crystal; space group; functional; remark; result
Mg2Ta2Os4Pd4Ru; No. 156; ML-DFT (PBEsol); -; shear modulus 99 GPa
Er-Mg-Ag compound ErMgAg; No. 189; ML-r2SCAN meta-GGA; -; shear modulus 19.9 GPa
Si14H14O2; No. 2; ML-r2SCAN+rVV10; -; conduction-band effective mass 1.00 m_0
P63/mcm Sc5Si3(10-10) on P63/mmc Ru(0001); -; ML-r2SCAN+rVV10; this method failed a lab check; separation work 4.33 J m⁻²